Surrogate-model predictions

| compound | method | remark | result |
|---|---|---|---|
| C2/m Nb6C5(110) on P4/mmm NbIr(100) | ML-predicted r²SCAN+rVV10 | - | work per unit area to separate the interface into two free surfaces 4.82 J m⁻² |
| orthorhombic NiSi (011) with an orthorhombic Ir2Si (001) overlayer | ML-predicted r²SCAN+rVV10 | - | work per unit area to separate the interface into two free surfaces 3.46 J m⁻² |
| cubic VN (100) with a cubic LuRh2 (100) overlayer | ML-predicted r²SCAN+rVV10 | - | work per unit area to separate the interface into two free surfaces 2.4 J m⁻² |
| Cd(0001) on PbO(001) (litharge structure) | ML-predicted r²SCAN+rVV10 | this method failed a lab check: a work of adhesion's change between two substrates | reversible work per unit area to separate the interface into two free surfaces 0.42 J m⁻² |
| Fd-3m Si(110) on I4mm BaSrTi2O6(100) [perovskite (110)] | ML-predicted r²SCAN+rVV10 | - | work per unit area to separate the interface into two free surfaces 1.77 J m⁻² |
| orthorhombic InSbS3 (001) with a trigonal GeO2 (10-11) overlayer | ML-predicted r²SCAN+rVV10 | - | work per unit area to separate the interface into two free surfaces 0.76 J m⁻² |
| Fm-3m Pt(111) on P63/mmc CrSb(0001) | ML-predicted r²SCAN+rVV10 | - | work per unit area to separate the interface into two free surfaces 4.04 J m⁻² |
| antifluorite Rh2P (111) with a tetragonal CoPt (001) overlayer | ML-predicted r²SCAN+rVV10 | - | work per unit area to separate the interface into two free surfaces 3.01 J m⁻² |
| cubic Ag2O (110) with a cubic antiperovskite Ca3PN (110) overlayer | ML-predicted r²SCAN+rVV10 | - | work per unit area to separate the interface into two free surfaces 2.35 J m⁻² |
| spinel ZnRh2O4 (110) with a tetragonal CuInS2 (101) overlayer | ML-predicted r²SCAN+rVV10 | - | work per unit area to separate the interface into two free surfaces 1.73 J m⁻² |
| monoclinic TaSe3 (001) with a cubic Fe (111) overlayer | ML-predicted r²SCAN+rVV10 | - | work per unit area to separate the interface into two free surfaces 2.19 J m⁻² |
| cubic Pd3Sn (100) with a cubic ScSb (100) overlayer | ML-predicted r²SCAN+rVV10 | - | work per unit area to separate the interface into two free surfaces 3.05 J m⁻² |